Q: What does ML-r²SCAN give for B23Co61Sr16 metallic glass (remark: a learned potential made the glass; the modulus is about 15% above a fully relaxed glass's)?
A: The Young's modulus is 86 GPa.

Task: estimate the ML-r²SCAN+rVV10 result for a-Sb28Se42Si30 (remark: a learned potential made the glass).
Answer: Young's modulus 24.7 GPa

Task: estimate the ML-r²SCAN+rVV10 result for a-In0.83Y0.17O1.5 (remark: a learned potential made the glass).
Answer: Young's modulus 109 GPa

Q: What does ML-r²SCAN+rVV10 give for a-Ge14Se80Sn6 (remark: a learned potential made the glass)?
A: The Young's modulus is 13.7 GPa.

Task: estimate the ML-r²SCAN+rVV10 result for amorphous Al45Hf37Zr18 oxynitride with 15% N (remark: a learned potential made the glass).
Answer: Young's modulus 155 GPa

Task: estimate the ML-r²SCAN result for amorphous Mo65Ti27Sb8 (remark: a learned potential made the glass; the modulus is about 15% above a fully relaxed glass's).
Answer: Young's modulus 132 GPa

Task: estimate the ML-r²SCAN+rVV10 result for a-As17Ge58Se15Te10 (remark: a learned potential made the glass).
Answer: Young's modulus 45.5 GPa

Q: What does ML-r²SCAN+rVV10 give for amorphous Sn56Zn22S11Al11 oxide (remark: a learned potential made the glass)?
A: The Young's modulus is 114 GPa.